Surrogate-model predictions for known or invented materials:

Ac4TeSeI4F4 (space group C2/c); ML-r2SCAN; electron density of states mass 0.82 m_e
Sr2Ca(OH)6 (space group P1); ML-r²SCAN+U; electron density of states mass 0.47 m_e
K32Li9Cu3H8Cl24 (space group C2/m); ML-r2SCAN; electron density of states mass 0.68 m_e
Fr3GaTe3 (space group P21/c); ML-r²SCAN+rVV10; electron density of states mass 1.37 m_e
LaYMo2N6 (space group Cm); ML-r2SCAN; electron density of states mass 1.37 m_e
In2GeF6 (space group Fmmm); ML-r²SCAN+rVV10; electron density of states mass 1.12 m_e
KZnO3 (space group P6_3mc); ML-r²SCAN+U; electron density of states mass 5.5 m_e
Li2CaCeCl8 (space group R3m); ML-r²SCAN+rVV10; electron density of states mass 40 m_e
NbF5 (space group C2/m); ML-r²SCAN+rVV10; electron density of states mass 8.5 m_e
Ca12Sc4Al3InSb16 (space group P63); ML-r²SCAN+rVV10; electron density of states mass 1.20 m_e
BaSrMn2B4O12 (space group C2/c); ML-r²SCAN+rVV10; electron density of states mass 5.5 m_e
BaCa(SeO4)2 (space group P-3m1); ML-r2SCAN; electron density of states mass 0.60 m_e